Machine-learning estimates, not calculations

Pd3Sn(100) [Pm-3m] covered by W(110) [Im-3m] by estimated r2SCAN+rVV10 -> work per unit area to separate the interface into two free surfaces 4.71 J m-2
Cr3C2(001) [Pnma] covered by PrPt2(100) [Fd-3m] by estimated r2SCAN+rVV10 -> work per unit area to separate the interface into two free surfaces 3.86 J m-2
Sc2C(0001) [P-3m1] covered by ScB2(10-11) [P6/mmm] by estimated r2SCAN+rVV10 -> work per unit area to separate the interface into two free surfaces 3.05 J m-2
Ag(100) [Fm-3m] covered by Ni3Se2(01-12) [R32] by estimated r2SCAN+rVV10 -> work per unit area to separate the interface into two free surfaces 0.92 J m-2
Im-3m K(100) on Pm-3m ScAl3(100) by estimated r2SCAN+rVV10 -> work per unit area to separate the interface into two free surfaces 0.75 J m-2
Ba3V2O8(0001) [R-3m] covered by K2Te(111) [Fm-3m] by estimated r2SCAN+rVV10 -> work per unit area to separate the interface into two free surfaces 0.73 J m-2
Ga2AsP(001) [P-4m2] [zincblende (100)] covered by CdZnTe2(001) [P-4m2] [zincblende (100)] by estimated r2SCAN+rVV10 -> work per unit area to separate the interface into two free surfaces 0.65 J m-2
MgO(100) [Fm-3m] covered by Hf2S(10-10) [P63/mmc] by estimated r2SCAN+rVV10 (remark: this method failed a lab check: work of separation) -> work per unit area to separate the interface into two free surfaces 0.38 J m-2
LaMg(110) [Pm-3m] covered by Nb2GaC(0001) [P63/mmc] by estimated r2SCAN+rVV10 -> work per unit area to separate the interface into two free surfaces 2.73 J m-2
Fd-3m NdPt2(110) on P-62m TaN(10-11) by estimated r2SCAN+rVV10 -> work per unit area to separate the interface into two free surfaces 2.92 J m-2
In(001) [I4/mmm] covered by YSi(111) [Cmcm] by estimated r2SCAN+rVV10 -> work per unit area to separate the interface into two free surfaces 1.4 J m-2
Mg(0001)/Zr-terminated ZrB2(0001) interface by estimated r2SCAN+rVV10 (remark: this method has passed no lab check, and failed one on pairs that react) -> reversible work per unit area to separate the interface into two free surfaces 2.39 J m-2
MgS(100) [Fm-3m] covered by Ni2Si(100) [Pnma] by estimated r2SCAN+rVV10 (remark: this method failed a lab check: work of separation) -> work per unit area to separate the interface into two free surfaces 1.48 J m-2
Ni3B(001) [Pnma] covered by Pd3Sn(100) [Pm-3m] by estimated r2SCAN+rVV10 -> work per unit area to separate the interface into two free surfaces 4.07 J m-2
MoS2(0001) [P63/mmc] covered by Zr3Te(101) [I-4] by estimated r2SCAN+rVV10 (remark: this method failed a lab check: work of separation) -> work per unit area to separate the interface into two free surfaces 1.14 J m-2
P42/mnm MoO2(101) on Pnma LaGaO3(110) by estimated r2SCAN+rVV10 (remark: this method failed a lab check: work of separation) -> work per unit area to separate the interface into two free surfaces 2.04 J m-2
I41/amd ThCl4(101) on F-43m InP(110) by estimated r2SCAN+rVV10 -> work per unit area to separate the interface into two free surfaces 0.34 J m-2
Fm-3m Ag(100) on Pnma PtGe(011) by estimated r2SCAN+rVV10 -> work per unit area to separate the interface into two free surfaces 1.83 J m-2
Pm-3m ThTe(111) on P63/m Nb3S4(10-10) by estimated r2SCAN+rVV10 -> work per unit area to separate the interface into two free surfaces 2.15 J m-2
I4/mmm MoSi2(001) on P6222 CrSi2(10-10) by estimated r2SCAN+rVV10 (remark: this method failed a lab check: work of separation) -> work per unit area to separate the interface into two free surfaces 3.35 J m-2
Pm-3m CsPbCl3(110) on F-43m InSb(110) by estimated r2SCAN+rVV10 -> work per unit area to separate the interface into two free surfaces 0.32 J m-2
BiF3(010) [Pnma] covered by CoPt(001) [P4/mmm] by estimated r2SCAN+rVV10 (remark: this method failed a lab check: work of separation) -> work per unit area to separate the interface into two free surfaces 0.95 J m-2
Fd-3m YRh2(111) on P63/mmc Os(10-11) by estimated r2SCAN+rVV10 -> work per unit area to separate the interface into two free surfaces 4.44 J m-2
Pd7Se4(110) [P21212] covered by Cu3Al(001) [Pmmn] by estimated r2SCAN+rVV10 -> work per unit area to separate the interface into two free surfaces 2.61 J m-2
Ru(0001)/B-terminated AlB2(0001) interface by estimated r2SCAN+rVV10 (remark: this method has passed no lab check, and failed one on pairs that react) -> reversible work per unit area to separate the interface into two free surfaces 4.25 J m-2
Ti5Al2C3(0001) [R-3m] covered by Ni2Ge(001) [Pnma] by estimated r2SCAN+rVV10 -> work per unit area to separate the interface into two free surfaces 4.78 J m-2
Pm-3m LaCd(111) on Fm-3m Pt(111) by estimated r2SCAN+rVV10 -> work per unit area to separate the interface into two free surfaces 3.87 J m-2
Imma BaAg2(011) on Im-3m Na(100) by estimated r2SCAN+rVV10 -> work per unit area to separate the interface into two free surfaces 0.6 J m-2
Pm-3m BaMoO3(100) on Im-3m Cs(100) by estimated r2SCAN+rVV10 -> work per unit area to separate the interface into two free surfaces 0.47 J m-2
FeSn(0001) [P6/mmm] covered by RuO2(101) [P42/mnm] by estimated r2SCAN+rVV10 -> work per unit area to separate the interface into two free surfaces 3.48 J m-2
PbSe(111) [Fm-3m] covered by SrGa4(101) [I4/mmm] by estimated r2SCAN+rVV10 (remark: this method failed a lab check: work of separation) -> work per unit area to separate the interface into two free surfaces 1.02 J m-2
WS2(0001) [P63/mmc] covered by PtSb(10-10) [P63/mmc] by estimated r2SCAN+rVV10 (remark: this method failed a lab check: work of separation) -> work per unit area to separate the interface into two free surfaces 0.3 J m-2